Crystal  Space group  Case  Method  Remark  Result
C6H7IAs2S  No. 64  -  ML-r2SCAN+rVV10  -  hole effective mass 2.50 m_e
K2Li2P2O7  No. 15  (11-2) surface plane  ML-r2SCAN meta-GGA  -  surface energy γ 0.46 J/m^2
silicon(110) with a ditungsten boride overlayer, with N segregation  -  -  ML-r2SCAN meta-GGA  -  energy per unit interface area 1.14 J/m^2
cubic cadmium selenide (110)/rhombohedral RbPrSe2(10-14)  -  -  ML-r2SCAN+rVV10 with HSE06 band edges  4f levels left out  valence-band edge of the film above that of the substrate 0.06 eV
non-crystalline SiO2-Al2O3-TiO2 (19.2 mol% TiO2 and 13 mol% Al2O3, balance SiO2)  -  -  ML-r2SCAN meta-GGA  a learned potential made the glass  per-atom formation energy -2.98 eV per atom
non-crystalline SiO2-SrO-Al2O3 (37.3 mol% SrO and 13 mol% Al2O3, balance SiO2)  -  -  ML-r2SCAN with HSE06's shift  a learned potential made the glass; this method failed a lab check  predicted Tauc bandgap Eg 6.09 eV
Cs8Na18B8Mo3O34  No. 70  -  ML-HSE06 hybrid DFT  -  predicted electronic band gap 3.78 eV
K3VO3S  No. 11  H interstitial, at the allowed chemical potentials that minimize its formation energy  ML-r2SCAN with HSE06 band edges  further charges may be stable  formation energy (EF = Eg/2) 1.09 eV
CuNb2O6 (copper niobate)  No. 5  -  ML-r2SCAN+U  -  bulk modulus K 131 GPa
BaIn4Bi5  P4/mmm  (113) surface  ML-r2SCAN meta-GGA  -  surface energy γ 0.31 J/m^2
cuprite cuprous oxide (110)/rhombohedral RbLaS2(10-14) interface, fit 2  -  -  ML-r2SCAN+rVV10  this method failed a lab check  work of separation per unit area 1.34 J/m^2
Fm-3m Na2S(111) on I41/amd ZrSiO4(110)  -  -  ML-r2SCAN+rVV10 with HSE06 band edges  -  valence-band edge of the film above that of the substrate 3.71 eV
Rb2Li2MgHgS4  Ccce  -  ML-r2SCAN+rVV10  -  me* 0.39 m_e
CdZnTe2(001) with an antimony overlayer  -  -  ML-r2SCAN meta-GGA  -  energy per unit interface area 0.57 J/m^2
FrYHgSe3  No. 63  -  ML-r2SCAN+rVV10  -  formation energy from the elements -1.45 eV per atom
AuTaO4  No. 14  -  ML-r2SCAN and r2SCAN+rVV10  -  static εr 29.1
ZnZrO3 (zinc zirconate)  No. 161  -  ML-HSE06 hybrid DFT  -  predicted electronic band gap 5.48 eV
Ra12As2P4O3  P-1  -  ML-r2SCAN meta-GGA  -  shear modulus G 14.8 GPa
Pt5Cu3  No. 65  (221) surface plane  ML-r2SCAN meta-GGA  -  WF 5.39 eV
Ba2Np2O7  Imma  -  ML-r2SCAN+U  -  me* 5.5 m_e
Rb6Mn3Cl14  No. 148  -  ML-HSE06 hybrid DFT  -  predicted electronic band gap 0.19 eV
amorphous Ta93Pd7 oxide  -  -  ML-r2SCAN meta-GGA  a learned potential made the glass  εs 19.5
TaCoScIn  F-43m  -  ML-r2SCAN meta-GGA  -  predicted electronic band gap 0.00 eV
La5TePCl6F4  No. 52  for T = 300 K  ML-r2SCAN meta-GGA  -  κL (isotopically pure) 1.43 W m-1 K-1